Estimated by a model fitted to DFT

| Formula | Symmetry | Case | Theory | Remark | Result |
|---|---|---|---|---|---|
| θ-Al2O3 | C2/m | N_O-Si_O complex | ML-predicted HSE06 | shallow levels aren't counted | -2/-3 charge-state transition energy above the VBM 5.48 eV |
| 4H-SiC | P63mc | Pd on the Si sublattice immediately neighbouring the H_i defect | ML-HSE06 | - | fixed-charge binding energy for Pd_Si(-1) + H_i(-1) → Pd_Si–H_i(-2) 0.51 eV |
| baddeleyite-type HfO2 | - | substitutional scandium on the hafnium sublattice paired with interstitial sodium | ML-predicted HSE06 | - | binding energy associated with Sc_Hf(-1) + Na_i(+1) → Sc_Hf–Na_i(0) 0.53 eV |
| GaN | P63mc | interstitial Sn atoms in the 0 charge state, wurtzite | ML-predicted r2SCAN | - | hopping barrier for long-range diffusion 1.28 eV |